Machine-learning estimates, not calculations

At the estimated r2SCAN+rVV10 level, a film of fcc Ag(111) on cubic YPd3(110) shows a work of separation (WoS) of 2.5 J/m^2.
According to estimated r2SCAN+rVV10, a film of hexagonal Ho(0001) on tetragonal V3B2(100) has a work of separation (WoS) of 3.9 J/m^2.
At the estimated r2SCAN+rVV10 level, a film of fcc Ag(110) on cubic RuS2(100) (remark: this method failed a lab check: work of separation) shows a work of separation (WoS) of 1.3 J/m^2.
At the estimated r2SCAN+rVV10 level, Cc Cu2GeS3(010) on Fm-3m SrSe(100) shows a work of separation (WoS) of 0.4 J/m^2.
According to estimated r2SCAN+rVV10, a film of hexagonal LaZn5(10-10) on tetragonal AlGaAs2(001) [zincblende (100)] (remark: this method failed a lab check: work of separation) has a work of separation (WoS) of 2 J/m^2.
According to estimated r2SCAN+rVV10, a film of fcc Th(110) on orthorhombic YAlO3(110) (remark: this method failed a lab check: work of separation) has a work of separation (WoS) of 1.7 J/m^2.
At the estimated r2SCAN+rVV10 level, a film of cubic InSb(110) on rhombohedral NiBr2(0001) shows a work of separation (WoS) of 0.2 J/m^2.
According to estimated r2SCAN+rVV10, a film of cubic LaS(100) on rhombohedral B13C2(0001) has a work of separation (WoS) of 2.3 J/m^2.
According to estimated r2SCAN+rVV10, a film of B2 TiRe(100) on hexagonal YB2(11-20) has a work of separation (WoS) of 4.6 J/m^2.
According to estimated r2SCAN+rVV10, a film of cubic SrTl(110) on rhombohedral PtTe(0001) has a work of separation (WoS) of 1.2 J/m^2.
At the estimated r2SCAN+rVV10 level, Sc(0001) on ScB2(10−11) (aluminium diboride structure) (remark: this method has passed no lab check, and failed one on pairs that react) shows an interfacial cleavage energy of 3.1 J/m^2.
At the estimated r2SCAN+rVV10 level, a film of bcc W(110) on β-Ta2N(0001) shows a work of separation (WoS) of 6.7 J/m^2.